Estimates, from a fitted model

Columns: ML-estimated bandgap [eV]; ML-estimated Debye temperature [kelvins]
Ti0.25Te0.75N1.11O0.1 1.28 243
RbYb0.2Lu0.8O2 4.22 326
V2RhK2S7 1.10 218
Zn0.03Ni0.97Ga2Se4 1.24 223
BiNdB2O6 3.68 372
Ba1.75Cu5.25B3O9F5 2.83 364
BaEu2AsP 0.72 213
Cd6BaN3F5 2.49 281
As4CdIn4S 0.59 226
GaAgSiTe4 1.47 185
Ge0.6Ca0.4S 2.07 310
EuS0.94Se0.06 1.74 269
AlRbTe2 2.61 144
K0.4Ga0.6In2CuS4 1.77 256
Cs3Si2BiSe2S5 2.04 156
CuTiO3 2.52 451